Rough figures, taken from calculations and perturbed at random

## InGaZnO4 (P2/m), Zn on Ga's site next to a vacancy of In, an ordered alloy
approximate hybrid DFT (HSE06) results
remark: Zn_Ga–v_In(0) can rearrange into a lower defect; the host may rearrange around Zn_Ga–v_In(0); the host may rearrange around Zn_Ga–v_In(-1); Zn_Ga–v_In can rearrange into a lower defect
transition level above valence band (0/-1): 1.3 eV

## bixbyite Y₂O₃, interstitial Ni diffusion, doubly positive, unpaired electrons: 2
approximate DFT (r2SCAN) results
migration barrier (in all three dimensions): 0.99 eV

## GaAs, interstitial H atom next to a vacancy on the As sublattice
approximate hybrid DFT (HSE06) results
remark: v_As–H_i can rearrange into a lower defect; v_As can rearrange into a lower defect
binding energy (positive if they attract) (between neutral defects): 3.22 eV

## GaN, Sc dopant on a Ga site next to a C dopant on a N site
approximate hybrid DFT (HSE06) results
binding energy (positive if they attract) (C_N(-1) + Sc_Ga(0) → C_N–Sc_Ga(-1)): -0.49 eV

## romarchite (SnO), vacancy on the O sublattice next to an Y dopant on a Sn site
approximate hybrid DFT (HSE06) results
remark: Y_Sn–v_O(+1) has rearranged away from the named sites; Y_Sn–v_O(-1) has rearranged away from the named sites; at or just beyond a band edge in HSE06
transition level above valence band (+1/-1): 0.79 eV

## ZnTe, tellurium divacancy
approximate hybrid DFT (HSE06) results
remark: v_Te–v_Te can rearrange into a lower defect; v_Te can rearrange into a lower defect
binding energy (positive if they attract) (v_Te(+2) + v_Te(+2) → v_Te–v_Te(+4)): -1.01 eV

## c-In₂O₃, Al dopant on an In site next to an Al dopant on an In site
approximate hybrid DFT (HSE06) results
binding energy (positive if they attract) (Al_In(0) + Al_In(+1) → Al_In–Al_In(+1)): 0.19 eV

## molybdenite (MoS₂) (#194), Ti dopant on a Mo site next to a F dopant on a S site
approximate hybrid DFT (HSE06) results
binding energy (positive if they attract) (between neutral defects): 1.75 eV

## α-Al₂O₃, Y dopant on an Al site next to a Mg dopant on an Al site
approximate hybrid DFT (HSE06) results
transition level above valence band (0/-1): 0.99 eV

## InP, Sn dopant on an In site next to a Se dopant on a P site
approximate hybrid DFT (HSE06) results
binding energy (positive if they attract) (Se_P(+1) + Sn_In(+1) + e⁻ → Se_P–Sn_In(+1)): -0.47 eV

## Si, Sb on a lattice site next to Au on a lattice site
approximate hybrid DFT (HSE06) results
transition level above valence band (0/-1): 0.94 eV

## h-BN, vacancy on the B sublattice next to a Mg dopant on a B site
approximate hybrid DFT (HSE06) results
remark: Mg_B–v_B(-1) has rearranged away from the named sites; Mg_B–v_B can rearrange into a lower defect; v_B can rearrange into a lower defect
binding energy (positive if they attract) (Mg_B(0) + v_B(-1) → Mg_B–v_B(-1)): 2.96 eV

## HfSiO4 (I41/amd), B on Si's site next to Ti on Hf's site
approximate hybrid DFT (HSE06) results
remark: the host may rearrange around B_Si–Ti_Hf(+2)
binding energy (positive if they attract) (B_Si(+1) + Ti_Hf(+1) → B_Si–Ti_Hf(+2)): 0.29 eV

## 4H-SiC (P63mc), F on C's site
approximate hybrid DFT (HSE06) results
transition level above valence band (0/-1): 3.34 eV

## AlN, vacancy on the Al sublattice next to a Hf dopant on an Al site
approximate hybrid DFT (HSE06) results
transition level below conduction band (0/-1): 3.06 eV

## 2H-WSe₂, vacancy on the W sublattice next to an O dopant on a Se site
approximate hybrid DFT (HSE06) results
binding energy (positive if they attract) (between neutral defects): 0.59 eV

## beta-Si3N4 (P63/m), B on Si's site next to Ge on Si's site
approximate hybrid DFT (HSE06) results
transition level above valence band (0/-1): 0.52 eV

## cubic diamond (C), interstitial H atom next to P on a lattice site
approximate hybrid DFT (HSE06) results
remark: P_C–H_i(+2) is lower with its parts further apart
transition level above valence band (+2/+1): 0.41 eV

## zircon-type ZrSiO₄, silicon–oxygen divacancy
approximate hybrid DFT (HSE06) results
remark: v_O–v_Si(+2) can rearrange into a lower defect; the host may rearrange around v_O–v_Si(+2); v_O–v_Si can rearrange into a lower defect; v_Si(0) can rearrange into a lower defect; the host may rearrange around v_Si(0); v_Si can rearrange into a lower defect
binding energy (positive if they attract) (v_O(+2) + v_Si(0) → v_O–v_Si(+2)): 2.64 eV

## zinc blende Si₀.₅Ge₀.₅, vacancy on the Si sublattice next to a Sn dopant on a Ge site, ordered mixed crystal
approximate hybrid DFT (HSE06) results
transition level above valence band (0/-1): 0.02 eV

## o-HfO₂ (#29), interstitial H atom next to a vacancy on the Hf sublattice
approximate hybrid DFT (HSE06) results
remark: the host may rearrange around v_Hf–H_i(0); the host may rearrange around v_Hf(-1); v_Hf can rearrange into a lower defect
binding energy (positive if they attract) (v_Hf(-1) + H_i(+1) → v_Hf–H_i(0)): 1.77 eV

## beta-Ga2O3 (C2/m), Ge on Ga's site next to interstitial H
approximate hybrid DFT (HSE06) results
binding energy (positive if they attract) (Ge_Ga(+1) + H_i(+1) → Ge_Ga–H_i(+2)): -0.69 eV

## wurtzite BeO, interstitial H atom next to a vacancy on the Be sublattice
approximate hybrid DFT (HSE06) results
transition level above valence band (0/-1): 1.74 eV

## hexagonal La₂O₃, native O interstitial next to a Ge dopant on a La site
approximate hybrid DFT (HSE06) results
transition level above valence band (+2/+1): 0.44 eV

## rhombohedral LaAlO₃ (#167), interstitial H atom next to a vacancy on the Al sublattice
approximate hybrid DFT (HSE06) results
binding energy (positive if they attract) (v_Al(-3) + H_i(+1) → v_Al–H_i(-2)): 1.97 eV

## low quartz (SiO₂), vacancy on the Si sublattice next to a Hf dopant on a Si site
approximate hybrid DFT (HSE06) results
remark: Hf_Si–v_Si(-4) can rearrange into a lower defect; Hf_Si–v_Si(-4) has rearranged away from the named sites; Hf_Si–v_Si(-4) may not be converged; Hf_Si–v_Si can rearrange into a lower defect; v_Si(-4) may not be converged
binding energy (positive if they attract) (Fermi level at the conduction band's bottom): 1.82 eV

## AlAs, V(As)-mediated N(As) diffusion, singly positive
approximate DFT (r2SCAN) results
migration barrier (in all three dimensions): 3.14 eV

## cuprite Cu₂O, vacancy on the Cu sublattice next to a Na dopant on a Cu site
approximate hybrid DFT (HSE06) results
binding energy (positive if they attract) (Na_Cu(0) + v_Cu(-1) → Na_Cu–v_Cu(-1)): 0.92 eV

## alpha-CaF₂, O dopant on a F site next to a La dopant on a Ca site
approximate hybrid DFT (HSE06) results
binding energy (positive if they attract) (between neutral defects): 5.76 eV

## GeO2 (P3121), S migration by the vacancy mechanism, α-quartz, on O's site, paired with a vacancy of O, charge 0
approximate DFT (r2SCAN) results
remark: The program warned of excitonic_instability at the lowest form or on the highest hop, so an electronic state may not be the lowest; At the highest saddle the closed shell isn't the lowest electronic state
migration barrier (along [0 0 1]): 3.33 eV

## zinc-blende GaP (F-43m), Cd on Ga's site next to Zn on Ga's site
approximate hybrid DFT (HSE06) results
binding energy (positive if they attract) (Cd_Ga(-1) + Zn_Ga(-1) + h⁺ → Cd_Ga–Zn_Ga(-1)): 0.42 eV

## monoclinic ZrO₂, Cl dopant on an O site next to a Ca dopant on a Zr site
approximate hybrid DFT (HSE06) results
remark: the host may rearrange around Ca_Zr–Cl_O(+3); Ca_Zr–Cl_O(+3) may not be converged; the host may rearrange around Ca_Zr–Cl_O(+2); a lower state of Ca_Zr–Cl_O(+2) may be missing
transition level below conduction band (+3/+2): 4.93 eV